Values estimated by a neural network (not calculations):

| crystal | method | remark | predicted Tauc gap [eV] |
|---|---|---|---|
| amorphous Sn46B26Al15Ga13 oxide | ML-r2SCAN with HSE06's shift | a learned potential made the glass; this method failed a lab check | 3.19 |
| amorphous Si–Al–Ba–O–N (27.3 at.% Si, 5.6 at.% Al, 4.5 at.% Ba, 52.6 at.% O and 10 at.% N) | ML-r2SCAN with HSE06's shift | a learned potential made the glass; this method failed a lab check | 5.77 |
| amorphous Ni68W20In7Sn5 oxide | ML-r2SCAN with HSE06's shift | a learned potential made the glass; this method failed a lab check | 3.85 |
| amorphous GeTeSe (atomic ratio Ge:Te:Se = 60:22:18) | ML-r2SCAN with HSE06's shift | a learned potential made the glass; this method failed a lab check | 0.41 |
| amorphous Al–B–Ta–O (19.3 at.% Al, 10.8 at.% B, 7.1 at.% Ta and 62.8 at.% O) | ML-r2SCAN with HSE06's shift | a learned potential made the glass; this method failed a lab check | 5.11 |
| amorphous Si77Sr23 oxynitride with 27% N | ML-r2SCAN with HSE06's shift | a learned potential made the glass; this method failed a lab check | 5.38 |
| amorphous Sc–La–Hf–O (18.1 at.% Sc, 18.1 at.% La, 3.1 at.% Hf and 60.6 at.% O) | ML-r2SCAN with HSE06's shift | a learned potential made the glass; this method failed a lab check | 5.25 |
| amorphous Zr–Hf–Y–Ti–O (16.4 at.% Zr, 11.9 at.% Hf, 4.8 at.% Y, 1 at.% Ti and 65.9 at.% O) | ML-r2SCAN with HSE06's shift | a learned potential made the glass; this method failed a lab check | 4.89 |
| amorphous Ta–Al–Ti–La–O (16.8 at.% Ta, 6.1 at.% Al, 5.2 at.% Ti, 4.2 at.% La and 67.7 at.% O) | ML-r2SCAN with HSE06's shift | a learned potential made the glass; this method failed a lab check | 4.50 |
| amorphous Hf–Ba–Al–Si–O (17.8 at.% Hf, 12.7 at.% Ba, 6.2 at.% Al, 1.9 at.% Si and 61.4 at.% O) | ML-r2SCAN with HSE06's shift | a learned potential made the glass; this method failed a lab check | 5.50 |
| amorphous Si–Al–B–O (24.3 at.% Si, 7.4 at.% Al, 3.5 at.% B and 64.9 at.% O) | ML-r2SCAN with HSE06's shift | a learned potential made the glass; this method failed a lab check | 7.07 |
| amorphous Al77Cs12Si11 oxide | ML-r2SCAN with HSE06's shift | a learned potential made the glass; this method failed a lab check | 5.63 |
| amorphous Si–Mg–Al–O (22.3 at.% Si, 11.7 at.% Mg, 3.8 at.% Al and 62.1 at.% O) | ML-r2SCAN with HSE06's shift | a learned potential made the glass; this method failed a lab check | 6.17 |
| amorphous SnLuSe (atomic ratio Sn:Lu:Se = 32:15:53) | ML-r2SCAN with HSE06's shift | a learned potential made the glass; this method failed a lab check | 1.25 |
| amorphous Si–B–Ti–O–N (28.8 at.% Si, 2.7 at.% B, 2.7 at.% Ti, 62.4 at.% O and 3.3 at.% N) | ML-r2SCAN with HSE06's shift | a learned potential made the glass; this method failed a lab check | 4.73 |
| amorphous Sb15Te51Se34 | ML-r2SCAN with HSE06's shift | a learned potential made the glass; this method failed a lab check | 0.67 |
| amorphous NbSbSe (atomic ratio Nb:Sb:Se = 36:36:28) | ML-r2SCAN with HSE06's shift | a learned potential made the glass; this method failed a lab check | 1.59 |
| amorphous Al–Ti–Ba–O (26.8 at.% Al, 10 at.% Ti, 1.5 at.% Ba and 61.7 at.% O) | ML-r2SCAN with HSE06's shift | a learned potential made the glass; this method failed a lab check | 4.38 |
| amorphous Si–In–O (29.4 at.% Si, 4.8 at.% In and 65.9 at.% O) | ML-r2SCAN with HSE06's shift | a learned potential made the glass; this method failed a lab check | 5.08 |
| amorphous GeAsS (atomic ratio Ge:As:S = 15:38:47) | ML-r2SCAN with HSE06's shift | a learned potential made the glass; this method failed a lab check | 1.70 |
| amorphous Ge55Hf27Si18 oxide | ML-r2SCAN with HSE06's shift | a learned potential made the glass; this method failed a lab check | 5.17 |
| amorphous Al–Ta–Hf–O (24.8 at.% Al, 5.8 at.% Ta, 5.8 at.% Hf and 63.5 at.% O) | ML-r2SCAN with HSE06's shift | a learned potential made the glass; this method failed a lab check | 5.12 |
| amorphous Hf–Ti–Sc–Zr–O (14.5 at.% Hf, 7.2 at.% Ti, 6.9 at.% Sc, 5.9 at.% Zr and 65.5 at.% O) | ML-r2SCAN with HSE06's shift | a learned potential made the glass; this method failed a lab check | 4.41 |
| amorphous Bi–Y–O–N (29.8 at.% Bi, 13.4 at.% Y, 40.9 at.% O and 15.9 at.% N) | ML-r2SCAN with HSE06's shift | a learned potential made the glass; this method failed a lab check | 2.53 |
| amorphous AgBSe (atomic ratio Ag:B:Se = 18:16:66) | ML-r2SCAN with HSE06's shift | a learned potential made the glass; this method failed a lab check | 1.08 |
| amorphous B–W–Si–O–N (16.9 at.% B, 12.9 at.% W, 7 at.% Si, 34.2 at.% O and 29.1 at.% N) | ML-r2SCAN with HSE06's shift | a learned potential made the glass; this method failed a lab check | 3.41 |
| amorphous In48Zn24Sn18W10 oxide | ML-r2SCAN with HSE06's shift | a learned potential made the glass; this method failed a lab check | 2.76 |
| amorphous Sn–Al–B–O (21.7 at.% Sn, 7.5 at.% Al, 6.4 at.% B and 64.3 at.% O) | ML-r2SCAN with HSE06's shift | a learned potential made the glass; this method failed a lab check | 2.91 |
| amorphous Ba80Ge20 oxide | ML-r2SCAN with HSE06's shift | a learned potential made the glass; this method failed a lab check | 4.00 |
| amorphous La–Mg–O (37.7 at.% La, 2.8 at.% Mg and 59.4 at.% O) | ML-r2SCAN with HSE06's shift | a learned potential made the glass; this method failed a lab check | 4.85 |
| amorphous GeSbTeSe (atomic ratio Ge:Sb:Te:Se = 46:3:41:10) | ML-r2SCAN with HSE06's shift | a learned potential made the glass; this method failed a lab check | 0.40 |
| amorphous Hf–Zr–O–N (28.6 at.% Hf, 7.6 at.% Zr, 46.6 at.% O and 17.2 at.% N) | ML-r2SCAN with HSE06's shift | a learned potential made the glass; this method failed a lab check | 3.61 |